# Properties predicted by machine learning for materials that may not exist

- iridium monosilicide (010) [Pnma] deposited on lutetium pyrosilicate (110) [C2/m]: ML-r2SCAN+rVV10 with HSE06 band edges (remark: this method failed a lab check) n-type Schottky barrier 2.13 eV